These calculated values have been blurred a little, so none is exact

approximate DFT-HSE06 run on o-HfO2 in Pca21, No. 29, C_O-Si_Hf complex (remark: the host may rearrange around C_O–Si_Hf(+6); C_O–Si_Hf(+6) may not be converged; the host may rearrange around C_O(+6); C_O(+6) may not be converged) finished: pairing energy for C_O•••••• + Si_Hf× ⇌ (C_O-Si_Hf)•••••• (positive = bound) = 2.64 eV
approximate DFT-HSE06 run on 4H-SiC in P63mc, Ti on Si's site next to a vacancy of C finished: pairing energy for Ti_Si× + V_C′ ⇌ (Ti_Si-V_C)′ (positive = bound) = 2.86 eV